amorphous W60B23Co17 by ML-r²SCAN (remark: a learned potential made the glass) -> energy of formation ΔEf 0.15 eV per atom
Cd(0001)/AlN(10−10) by ML-r2SCAN+rVV10 with HSE06 band edges -> Schottky barrier to the conduction band 2.79 eV
glassy Ta0.55Mg0.45O0.64N0.79 by ML-r²SCAN (remark: a learned potential made the glass) -> static relative permittivity 19.7
YRuAsO6 (space group P3m1) by ML-r2SCAN, quasi-harmonic to first order -> r2SCAN-calculated average linear thermal expansivity at T = 300 K 4.9 ×10⁻⁶ K⁻¹
C2/c Ta2O5(100) on Cmc21 Si2N2O(100), fit 2 by ML-r2SCAN+rVV10 with HSE06 band edges -> Ev(Ta2O5) - Ev(Si2N2O) -0.77 eV
β-AlGaO3–β-In0.25Ga1.75O3 heterointerface, (010) orientation, at the in-plane lattice constant of β-Al0.25In0.25Ga1.5O3 by an ML model of a dielectric-dependent hybrid + SOC (remark: this method failed a lab check) -> Ev(β-AlGaO3) - Ev(β-In0.25Ga1.75O3) 0.04 eV
Al0.1875Ga0.8125As–Al0.625Ga0.375As0.5625Sb0.4375 heterointerface, (001) orientation, at the in-plane lattice constant of InP by ML-HSE06 + SOC (remark: this method failed a lab check) -> Ev(Al0.1875Ga0.8125As) - Ev(Al0.625Ga0.375As0.5625Sb0.4375) -0.01 eV
CrNi3N4 (space group Pm, No. 6) by ML-HSE -> estimated Eg 0.00 eV
AgNbO3/Sr0.5Ca0.5Zr0.25Sn0.75O3 on Ca0.5Pb0.5Zr0.5Ge0.5O3(001) by an ML model of a dielectric-dependent hybrid + SOC (remark: this method failed a lab check) -> Ec(Sr0.5Ca0.5Zr0.25Sn0.75O3) - Ec(AgNbO3) 2.03 eV
Ni2MoSc (space group Fm-3m), neutral Sc vacancy, Sc-rich by ML-r²SCAN -> defect formation enthalpy ΔHf 2.35 eV
BaCdSnTe4 (space group Ama2, No. 40) by ML-r²SCAN -> average electron effective mass 0.36 m_e
Cd(0001) contact to 1L-α-In2Se3 (octahedral In down) by ML-r2SCAN+rVV10 -> unrelaxed interfacial cleavage energy 0.55 J m⁻²